Estimated by a model fitted to DFT

At the ML-predicted HSE06 level, a C-on-O substitution neighboring interstitial Na (C_O–Na_i) in hexagonal La2O3 [P-3m1] shows a binding energy (positive if they attract) (C_O(-1) + Na_i(+1) → C_O–Na_i(0)) of 0.35 eV.
According to estimated HSE06, a La-on-Sn substitution neighboring a Ti-on-Sn substitution (La_Sn–Ti_Sn) in rutile SnO2 (remark: shallow levels aren't counted) has a transition level above valence band (0/-1) of 1.04 eV.